Approximate values from a learned model for possibly hypothetical materials (not simulated directly)

C9H14O5 (No. 4); ML-r2SCAN+rVV10; elastic shear modulus 6.4 GPa
Y4S5 (No. 87); ML-r²SCAN; elastic shear modulus 47.5 GPa